Estimates, from a fitted model

Columns: ML-estimated thermal conductivity [W/(m K)]; ML-estimated enthalpy of formation [eV/atom]; ML-estimated bulk modulus [gigapascals]; ML-estimated shear modulus [GPa]; ML-estimated linear thermal expansion coefficient [10⁻⁶/K]
K₆O₉S₂ = 1.28 -2.05 32.3 13.4 29.3
NaLaSi2O6 = 2.22 -3.28 86 42.7 10.5
Zr₁.₁₂Ir₀.₁₉₆Hg₀.₇₈₄Sb₀.₉ = 5.7 -0.69 103 45.7 11.7
Ta2W2O11 = 4.46 -2.56 66 36.7 -0.3
Ba₃O₉Ru₂Sr = 1.68 -2.34 92 37.5 12.0
Cs₂Ge₂Se₅ (C2/c) = 0.68 -0.83 12.7 7.0 25.2
EuHgLu2S5 = 1.20 -1.89 70 30.2 9.3
Co₁.₈CuSn₀.₂S₄ = 4.16 -0.51 108 42.1 10.6
Ca1.008Mg0.984Mn0.0007Zn0.0023Fe0.005C2O6 (R-3) = 5.7 -2.39 98 47.2 13.2
Ca₂Sb₂Se = 4.01 -1.21 41.1 24.8 17.1
Cr₂GeO₄ = 3.61 -2.06 133 70 8.4
Al₂P₄Sr₃ = 2.39 -1.15 56 32.6 11.4
Rb₁.₈Cs₀.₂GeO₃ = 1.29 -2.04 43.1 18.0 20.8
NiRb₂S₂ = 1.41 -1.01 23.1 10.3 28.4
F₆HoNaRb₂ = 1.56 -3.60 38.6 21.5 27.8
K₂S₄W = 1.31 -1.05 15.9 7.1 33.5
Ca₁.₀₀₄Mg₀.₉₈₂Fe₀.₀₁₁Zn₀.₀₀₂₄Mn₀.₀₀₀₆C₂O₆ (R-3) = 5.6 -2.38 98 47.2 13.0
ZnSnP₀.₉₇As₁.₀₃ = 3.85 -0.28 66 36.4 7.4
RhSe2.97S0.03 = 4.46 -0.44 94 54 11.3
AlCr₃F₆O₃ = 4.15 -3.01 122 72 9.2
O₂₅PSb₃Ta₆ = 3.26 -2.56 148 71 1.8
GeNb2O6 = 2.62 -2.53 130 63 6.0
Ca1.008Mg0.984Fe0.005Ni0.0006Mn0.0024C2O6 = 5.7 -2.39 98 47.2 13.3
AlGe₂NaO₆ = 5.4 -2.42 115 67 7.8
Ho2Pd12As7 = 7.1 -0.68 136 35.0 14.3
OSc = 36.9 -3.18 173 108 11.9
ZrCoP = 9.6 -1.19 188 115 9.0
K8Y3Lu3Fe2F32 = 2.07 -3.66 54 25.1 17.0
BiCeOSe₂ = 0.82 -1.80 71 28.7 15.6
S₂SmTl = 1.20 -1.65 45.9 25.0 15.2
ZnCr4Cu2O9 = 6.2 -1.95 173 68 7.6
Ba₀.₉₂Sr₀.₀₈TiO₃ = 3.69 -3.45 124 75 9.2